Rough figures, taken from calculations and perturbed at random

* monoclinic HfO2 [P21/c], substitutional In on the Hf site immediately neighbouring Ca at a site normally held by Hf: approximate HSE06 (remark: the host may rearrange around Ca_Hf–In_Hf(-1); the host may rearrange around Ca_Hf(0)) reaction energy gain for Ca_Hf(0) + In_Hf(-1) → Ca_Hf–In_Hf(-1) 0.24 eV
* w-AlN, O in place of one N atom next to Ti replacing an Al atom: approximate HSE06 energy of the 0/-1 transition above the valence band top 5.37 eV
* cubic BN, nearest-neighbour pair of a single C atom replacing B and C substituting for B: approximate HSE06 (remark: some electrons of C_B–C_B(-4) may be the host's own; C_B–C_B(-4) may not be converged) binding energy of the complex formed via C_B(-1) + C_B(-1) + 2 e⁻ → C_B–C_B(-4) 1.33 eV
* monoclinic ZrO2, lanthanum on the zirconium site beside lanthanum in place of one zirconium atom: approximate HSE06 complex binding energy for total charge -2 0.13 eV
* 4H-SiC, complex of interstitial H and a N interstitial: approximate HSE06 (remark: N_i can rearrange into a lower defect) binding energy evaluated at the conduction band's bottom 1.14 eV
* α-Al2O3, nearest-neighbor pair of Cl on the O site and C substituting for O: approximate HSE06 (remark: C_O–Cl_O(-1) has rearranged away from the named sites) transition level above valence band (0/-1) 4.88 eV